{"compound": "orthorhombic CeGaRh", "space_group": "Pnma, orthorhombic", "system": "(210) face", "method": "ML-DFT-r2SCAN", "work function [eV]": 3.3}
{"compound": "BaPr4Co4", "space_group": "Immm", "method": "ML-r²SCAN+rVV10", "remark": "4f levels left out", "predicted band gap [eV]": 0.0}
{"compound": "SiTaNbOx glass (Si:Ta:Nb = 48:36:16)", "method": "ML-r²SCAN+rVV10", "remark": "a learned potential made the glass", "density [g/cm³]": 4.4}
{"compound": "rhodium ditelluride contact on AlGaN2(000-1)", "method": "ML-DFT-r2SCAN", "interface energy [J/m²]": 2.0}
{"compound": "Sn", "space_group": "I41/amd", "system": "dilute Zr solute", "method": "ML-DFT-r2SCAN", "heat of solution from its element [eV]": 0.2}
{"compound": "orthorhombic Ba2CuFeO6Pb2", "space_group": "Pnc2, orthorhombic", "method": "ML-r²SCAN+U", "bulk modulus [GPa]": 71}
{"compound": "HfAlLaOx glass (Hf:Al:La = 59:26:15)", "method": "ML-DFT-r2SCAN", "remark": "a learned potential made the glass", "static dielectric constant": 18}
{"compound": "SiLaOx glass (Si:La = 72:28)", "method": "an ML model of a learned potential", "density [g/cm³]": 3.4}